Estimates, from a fitted model

Columns: ML-estimated bandgap [eV]; ML-estimated thermal conductivity [W/(m K)]; ML-estimated bulk modulus [GPa]; ML-estimated Young's modulus [GPa]
Cs2Zn0.95Mg0.05S2 | 3.86 0.70 21.9 25.3
Cs0.9K0.1ErCdTe3 | 1.77 0.65 19.6 30.3
Cu2Zn0.43Cd0.57SnS4 | 1.39 2.81 68 71
Ge0.28Sn0.72S | 1.28 0.93 36.6 47.5
SrZn2(VO4)2 | 3.06 1.68 65 75
SrTa1.6As0.4V2O11 | 2.42 2.36 66 92
Tl4SiHgSe5 | 1.45 0.252 24.0 25.6
Sc0.98Y0.02N [Fm-3m, No. 225] | 1.21 18.5 220 393
Ba2ScAsO6 | 4.29 5.1 155 242
Ge0.53TePb0.47 | 0.48 0.75 31.7 35.8
MoS0.39Se1.61 | 1.65 25.5 48.2 84
Ni0.87Fe0.13O [Fm-3m, No. 225] | 3.74 12.3 193 218
Al0.01Ga0.99Sb | 0.72 20.6 56 81
KPr2Ag3Te5 [Cmcm, No. 63] | 1.23 0.60 35.4 44.8
ZnFe2S4 | 0.71 4.75 75 80
BaO6 | 1.82 1.08 24.4 27.6
Pb0.66Ge0.34Se | 0.41 0.68 46.3 52
Cs1.92K0.08AgBiBr6 | 2.14 0.346 23.6 23.0
Mg0.41Fe0.59O | 2.57 6.2 155 183
Sc0.43B0.57N [P63mc] | 3.33 17.6 168 246
BeTe0.7S0.3 | 2.93 23.3 76 114
In0.6Ni0.4TaO4 | 3.59 3.23 195 209
SnS0.02Se1.98 | 1.20 4.87 32.2 46.2
NdAs5O14 [P21/c, No. 14] | 4.46 2.94 68 91
Pb0.76Sn0.24Se | 0.06 1.32 51 67
Al5Ge(PbP3)4 | 1.04 2.73 60 83
NaP5 | 1.76 2.82 19.9 31.4
Tb3S6SiF [Pnma] | 2.74 1.19 78 97
SrYbO3 | 3.92 3.45 121 146
AsRuO | 1.38 13.9 187 264
Ca3Co2Si3O12 | 3.25 6.2 165 239
Rb3In0.25B0.75P2 | 1.90 0.99 17.2 19.0